Estimated by a model fitted to DFT

ML-estimated hybrid DFT (HSE06) run on 4H-SiC (space group P63mc), carbon vacancy complexed with an iodine atom occupying a carbon lattice site finished: E_bind for I_C (q = +1) + V_C (q = -1) → (I_C-V_C) (q = 0) (isolated defects minus complex) = 3.52 eV
surrogate hybrid DFT (HSE06) run on β-Si3N4 (space group P63/m), chromium interstitial complexed with a magnesium atom occupying a silicon lattice site finished: E_bind for EF at midgap (isolated defects minus complex) = 1.86 eV
surrogate hybrid DFT (HSE06) run on diamond cubic Si (space group Fd-3m), palladium at a substitutional site complexed with lanthanum at a substitutional site finished: E_bind for La_Si (q = +1) + Pd_Si (q = 0) → (La_Si-Pd_Si) (q = +1) (isolated defects minus complex) = 1.59 eV
ML-hybrid DFT (HSE06) run on monoclinic HfO2, lithium atom occupying a hafnium lattice site complexed with a cadmium atom occupying a hafnium lattice site finished: E_bind for Cd_Hf (q = 0) + Li_Hf (q = 0) → (Cd_Hf-Li_Hf) (q = 0) (isolated defects minus complex) = 1.05 eV
estimated hybrid DFT (HSE06) run on wurtzite ZnO, lanthanum atom occupying a zinc lattice site complexed with a chlorine atom occupying an oxygen lattice site finished: E_bind for EF at the VBM (isolated defects minus complex) = -0.58 eV
surrogate hybrid DFT (HSE06) run on cubic BAs (space group F-43m), Mo on B's site next to interstitial O finished: E_bind for Mo_B (q = +1) + O_i (q = 0) → (Mo_B-O_i) (q = +1) (isolated defects minus complex) = 0.45 eV
surrogate hybrid DFT (HSE06) run on InGaZnO4 (space group P2/m), Ba on In's site next to a vacancy of Zn, an ordered alloy finished: E_bind for neutral pair from neutral constituents (isolated defects minus complex) = 1.82 eV
surrogate hybrid DFT (HSE06) run on antiferrodistortive SrTiO3, yttrium atom occupying a titanium lattice site complexed with a scandium atom occupying a titanium lattice site finished: E_bind for EF at the CBM (isolated defects minus complex) = -0.25 eV
ML-predicted hybrid DFT (HSE06) run on 2H-MoS2, sodium interstitial complexed with a barium atom occupying a molybdenum lattice site finished: E_bind for EF at the CBM (isolated defects minus complex) = 0.88 eV
ML-hybrid DFT (HSE06) run on cubic Sc2O3 (space group Ia-3), S on O's site next to Si on Sc's site finished: E_bind for S_O (q = 0) + Si_Sc (q = -1) → (S_O-Si_Sc) (q = -1) (isolated defects minus complex) = 0.94 eV
ML-hybrid DFT (HSE06) run on beta-Ga2O3 (space group C2/m), Br on O's site next to Zr on Ga's site finished: E_bind for Br_O (q = +1) + Zr_Ga (q = +1) → (Br_O-Zr_Ga) (q = +2) (isolated defects minus complex) = -0.77 eV
ML-predicted hybrid DFT (HSE06) run on rhombohedral LaAlO3 (space group R-3c), Mg on La's site next to Re on Al's site finished: E_bind for Mg_La (q = -1) + Re_Al (q = +2) → (Mg_La-Re_Al) (q = +1) (isolated defects minus complex) = 0.61 eV
surrogate hybrid DFT (HSE06) run on rutile GeO2 (space group P42/mnm), Nb on Ge's site next to Te on O's site finished: E_bind for neutral pair from neutral constituents (isolated defects minus complex) = 0.14 eV
estimated hybrid DFT (HSE06) run on A-type La2O3, lithium interstitial complexed with a nitrogen atom occupying an oxygen lattice site finished: E_bind for N_O (q = -1) + Li_i (q = -1) → (N_O-Li_i) (q = -2) (isolated defects minus complex) = 0.08 eV
ML-hybrid DFT (HSE06) run on zircon-type ZrSiO4, oxygen vacancy complexed with a copper atom occupying a silicon lattice site finished: E_bind for Cu_Si (q = -2) + V_O (q = +2) → (Cu_Si-V_O) (q = 0) (isolated defects minus complex) = 3.27 eV
ML-estimated hybrid DFT (HSE06) run on alpha-quartz SiO2 (space group P3221), Te on O's site next to interstitial F finished: E_bind for Te_O (q = +1) + F_i (q = 0) → (Te_O-F_i) (q = +1) (isolated defects minus complex) = 3.58 eV
ML-predicted hybrid DFT (HSE06) run on 2H-AlN, tantalum atom occupying an aluminum lattice site complexed with a strontium atom occupying an aluminum lattice site finished: E_bind for Sr_Al (q = -1) + Ta_Al (q = +1) → (Sr_Al-Ta_Al) (q = 0) (isolated defects minus complex) = 0.76 eV
ML-estimated hybrid DFT (HSE06) run on monoclinic ordered Hf0.5Zr0.5O2 (space group Pc), potassium interstitial complexed with a hafnium vacancy, atomically ordered alloy finished: E_bind for V_Hf (q = 0) + K_i (q = +1) → (V_Hf-K_i) (q = +1) (isolated defects minus complex) = 1.8 eV
ML-estimated hybrid DFT (HSE06) run on α-Al2O3 (space group R-3c), Ga on Al's site next to Mn on Al's site finished: E_bind for Ga_Al (q = -2) + Mn_Al (q = -1) → (Ga_Al-Mn_Al) (q = -3) (isolated defects minus complex) = -0.53 eV
ML-hybrid DFT (HSE06) run on zinc-blende GaAs (space group F-43m), Si on Ga's site next to Sr on Ga's site finished: E_bind for EF at the VBM (isolated defects minus complex) = 0.32 eV
ML-hybrid DFT (HSE06) run on rutile TiO2 (space group P42/mnm), Mg on Ti's site next to Ta on Ti's site finished: E_bind for Mg_Ti (q = 0) + Ta_Ti (q = +1) → (Mg_Ti-Ta_Ti) (q = +1) (isolated defects minus complex) = 0.14 eV
estimated hybrid DFT (HSE06) run on wurtzite GaN (space group P63mc), manganese interstitial complexed with an oxygen atom occupying a nitrogen lattice site finished: E_bind for O_N (q = +1) + Mn_i (q = +1) → (O_N-Mn_i) (q = +2) (isolated defects minus complex) = -0.57 eV
ML-hybrid DFT (HSE06) run on Ge-I, oxygen interstitial complexed with titanium at a substitutional site finished: E_bind for EF at the VBM (isolated defects minus complex) = 0.57 eV
surrogate hybrid DFT (HSE06) run on zinc-blende Si0.5Ge0.5 (space group F-43m), oxygen atom occupying a silicon lattice site complexed with an arsenic atom occupying a silicon lattice site, atomically ordered alloy finished: E_bind for neutral pair from neutral constituents (isolated defects minus complex) = 0.75 eV